Estimates for ideal, clean interfaces

When P63/mcm Zr5Al3C(10-10) on Cmc21 Bi2GeO5(100) is calculated with surrogate r2SCAN+rVV10 (remark: this method failed a lab check: work of separation), the separation work is 3.54 J/m².
When a Pd<sub>3</sub>B(001)/Li(110) stack is calculated with surrogate r2SCAN+rVV10, the separation work is 2.43 J/m².